ML-r²SCAN+rVV10 predicts that 1L-WSi$_2$N$_4$/IrO$_2$(110) has a unrelaxed work of separation of 0.55 J/m².
ML-r²SCAN+rVV10 gives 1L-HfSe$_2$/In(001) a unrelaxed work of separation of 0.43 J/m².
ML-r²SCAN+rVV10 gives 1L-SnS$_2$/VN(100) a unrelaxed work of separation of 0.86 J/m².
ML-r²SCAN+rVV10 gives monolayer WSi2N4 on PdTe2 a unrelaxed work of separation of 0.27 J/m².
ML-r²SCAN+rVV10 predicts that 1L-PdSe$_2$/Cu(111) has a unrelaxed work of separation of 1.87 J/m².
ML-r²SCAN+rVV10 predicts that 1L-PtTe$_2$/AuAl$_2$(111) has a unrelaxed work of separation of 0.92 J/m².
ML-r²SCAN+rVV10 predicts that 1L-PdSe$_2$/PdBi$_2$ has a unrelaxed work of separation of 0.44 J/m².
ML-r²SCAN+rVV10 predicts that monolayer GaSe on Pd(110) has a unrelaxed work of separation of 1.24 J/m².
ML-r²SCAN+rVV10 predicts that 1L-PtS$_2$/Bi(0001) has a unrelaxed work of separation of 0.33 J/m².
ML-r²SCAN+rVV10 gives 1L-InSe/NiSi$_2$(110) a unrelaxed work of separation of 0.33 J/m².
ML-r²SCAN+rVV10 gives 1L-ZrS$_2$/RuAl(110) a unrelaxed work of separation of 1.99 J/m².
ML-r²SCAN+rVV10 gives monolayer ZrS2 on TiC(100) a unrelaxed work of separation of 0.63 J/m².
ML-r²SCAN+rVV10 predicts that 1L-SnS$_2$/Pb(111) has a unrelaxed work of separation of 0.50 J/m².
ML-r²SCAN+rVV10 gives 1L-PtSe$_2$/Nb$_2$CS$_2$ a unrelaxed work of separation of 0.31 J/m².
ML-r²SCAN+rVV10 predicts that monolayer GaTe on Ru(10-11) has a unrelaxed work of separation of 1.46 J/m².
ML-r²SCAN+rVV10 gives 1L-PtS$_2$/As(0001) a unrelaxed work of separation of 0.28 J/m².
ML-r²SCAN+rVV10 gives 1L-ZrNCl/As(01$\bar{1}$2) a unrelaxed work of separation of 0.27 J/m².
ML-r²SCAN+rVV10 gives 1L-PtTe$_2$/Cd(0001) a unrelaxed work of separation of 0.57 J/m².
ML-r²SCAN+rVV10 predicts that 1L-TiS$_3$/Sn(100) has a unrelaxed work of separation of 0.43 J/m².
ML-r²SCAN+rVV10 gives 1L-WSSe (Se side down)/TiC(100) a unrelaxed work of separation of 0.42 J/m².
ML-r²SCAN+rVV10 gives 1L-Bi$_2$Te$_3$/Sn(101) a unrelaxed work of separation of 0.41 J/m².
ML-r²SCAN+rVV10 predicts that 1L-MoTe$_2$/PtTe has a unrelaxed work of separation of 0.35 J/m².
ML-r²SCAN+rVV10 gives 1L-BiOCl/CoSi$_2$(111) a unrelaxed work of separation of 0.26 J/m².
ML-r²SCAN+rVV10 predicts that monolayer SnS2 on Td-MoTe2 has a unrelaxed work of separation of 0.24 J/m².